monoclinic ordered Sr₀.₂Ca₀.₈S [C2/m] by ML-r2SCAN → C12 31 GPa
Sc4TiRe2 [R-3m] by ML-r2SCAN → C12 87 GPa
rhombohedral Ta₂CeGe₅ [R3m] by ML-r2SCAN → C12 73 GPa
tetragonal InCu₂Ni₂Ti₂Si [P4̄m2] by ML-r2SCAN → C12 83 GPa
monoclinic Cu₂Sr₃La [C2/m] by ML-r2SCAN+rVV10 → C12 13 GPa
tetragonal NiY₂BC₂ [P4/nmm] by ML-r2SCAN → C12 111 GPa
orthorhombic Mo₃V₃Ta₂ [Immm] by ML-r2SCAN → C12 161 GPa
tetragonal Nb₂La₂Ge₂C [I4/mmm] by ML-r2SCAN → C12 68 GPa
monoclinic HgLa₃O [C2/m] by ML-r2SCAN+rVV10 → C12 38 GPa
cubic Sc₂CaO₄ [Fd3̄m] by ML-r2SCAN → C12 124 GPa
monoclinic Nd₂Si₂O₇ [C2/m] by ML-r2SCAN → C12 84 GPa
trigonal Ag₄Ba₃As₄ [P3̄m1] by ML-r2SCAN → C12 43 GPa
TaTiGa2Ir2Pt2 [P-3] by ML-r2SCAN → C12 188 GPa
monoclinic Al₂PdNi [P2₁] by ML-r2SCAN → C12 118 GPa
orthorhombic InMgON [Pmc2₁] by ML-r2SCAN → C12 97 GPa
orthorhombic In₈Ag₃Er₃ [Immm] by ML-r2SCAN → C12 59 GPa
ZrZn4BN5 [P-6] by ML-r2SCAN → C12 118 GPa
monoclinic Hf₂KPS₁₀ [Pc] by ML-r2SCAN+rVV10 → C12 11 GPa
triclinic GaCrAg₂Te₄ [P1̄] by ML-r2SCAN+rVV10 → C12 35 GPa
cubic Rh₅Ir₂Zn₅MnCa₃ [F4̄3m] by ML-r2SCAN → C12 103 GPa
cubic BiN [Fm3̄m] by ML-r2SCAN → C12 63 GPa
monoclinic Ni₁₇La₇ [C2] by ML-r2SCAN → C12 86 GPa
hexagonal Bi₅Sn₆Ni₇Hf₂ [P6̄m2] by ML-r2SCAN → C12 76 GPa
triclinic C₁₂H₁₁ZnCl₂N₅O₃ [P1̄] by ML-r2SCAN+rVV10 → C12 13 GPa